# A fitted model's guesses for real and hypothetical materials

| formula | space group | system | functional | remark | result |
|---|---|---|---|---|---|
| amorphous Si₂₆.₁Sc₁₇.₄O₁₃N₄₃.₅ | - | - | ML-r²SCAN | a learned potential made the glass | static dielectric constant 14 |
| HfC(015) | Amm2 | - | ML-r²SCAN | - | surface energy 2.3 J m-2 |
| amorphous iron-silicon-phosphorus (45 at.% Fe, 30 at.% Si and 25 at.% P) | - | - | ML-r²SCAN | a learned potential made the glass; the modulus is about 15% above a fully relaxed glass's | Young's modulus (Y) 174 GPa |
| Al(111)/NbC(001) interface | - | - | ML-r²SCAN+rVV10 | this method failed a lab check | interface separation energy 1.8 J m-2 |
| ScIr/β-Ga₂O₃(100) | - | - | ML-r²SCAN with HSE06 band edges | this method failed a lab check | electron barrier height 0.1 eV |
| Sc2SO6 | P-1 | - | ML-r²SCAN | - | electronic contribution to the dielectric constant 3.7 |
| K2Hg3Ge2Se8 | Cmcm | neutral K vacancy, K-rich | ML-r²SCAN | - | formation energy 3.8 eV |
| VAl₂Te₂ homobilayer | - | - | ML-r²SCAN+rVV10 | this method failed a lab check | separation energy per unit area 0.28 J m-2 |